Estimates, from a fitted model

# ML-estimated melting point [K]; ML-estimated Young's modulus [GPa]; ML-estimated volume per atom [Å³]
Ga5Co2: 1023, 172, 14.63
CuGeRh: 1256, 156, 13.43
SiCr$_{12}$O$_{20}$ (I23): 2149, 259, 9.76
Li$_{2}$ZrI$_{6}$: 801, 20.4, 34.2
CuPb$_{3}$ (Pm-3m): 547, 30.6, 25.2
indium(III) chloride: 681, 20.0, 26.5
YbAl (P4/mmm): 1267, 78, 24.1
Li2S2O7: 674, 44.9, 11.92